# Estimates from a network trained on simulations

Crystal, Space group, System, Functional, Remark, Result
Ta2Tl3K8O6F9, "I4/mmm, #139", -, ML-r²SCAN, -, estimated band gap 2.26 eV
SiSe2, "P21/c, #14", F dopant on a Se site (F_Se), ML-r2SCAN+rVV10 with HSE06 band edges, further charges may be stable, E(−/0) - E_VBM 2.00 eV
V8SiTc2Mo6Ru3, "P1, #1", -, ML-r²SCAN, -, plasma frequency ωp 3.98 eV
Sr3Te2Se, "P-3m1, #164", -, ML-r2SCAN+rVV10, -, CBM effective mass 0.37 m₀
β-Ga2O3/β-Ga0.5Al1.5O3 heterojunction on a (−201) β-Ga2O3 substrate, -, -, an ML model of a dielectric-dependent hybrid + SOC, this method failed a lab check, valence band step from β-Al1.5Ga0.5O3 to β-Ga2O3 0.36 eV
ordered Ga0.25Al0.75N, "P-43m, #215", -, ML-r²SCAN, without LO-TO splitting, highest phonon wavenumber at q = 0 (without LO–TO splitting) 740 1/cm
CrLaBaO4(112) slab, "I4mm, #107", -, an ML model of the study of adsorption in HSE06+D4 (starting from r2SCAN's structures), -, E_ads(F) from HSE06+D4 -1.57 eV
"interface between TiCu and Si(111), with Zn segregated at the interface", -, -, ML-r2SCAN with HSE06 band edges, this method failed a lab check, electron barrier height 0.40 eV
Ga11In2Zn11Zr8, "P-4, #81", -, ML-r²SCAN, -, plasma frequency ωp 3.12 eV
Nb5KS8, "Cm, #8", -, ML-HSE06, -, estimated band gap 0.00 eV
ordered Ti0.8Zr0.2Ga(105) slab, "Immm, #71", -, ML-r²SCAN, -, work function Φ 4.23 eV
PtTeSe4, "C2/m, #12", -, ML-r2SCAN+rVV10, -, modulus of rigidity (G) 21.8 GPa
WCrN2, "P63/mmc, #194", "neutral N vacancy (V_N), μ_N at the N-rich limit", ML-r²SCAN, -, formation energy 1.92 eV
Mg3LiTeS, P21, (10-1) surface, ML-r2SCAN+rVV10, -, γ_surf 0.47 J/m²
Sn3RhNb12(101) slab, "Pmmm, #47", -, ML-r²SCAN, -, work function Φ 4.07 eV
58.8HfO2-38.1TeO2-3.1B2O3 glass (mol%), -, -, ML-r2SCAN+rVV10, a learned potential made the glass, elastic modulus 83 GPa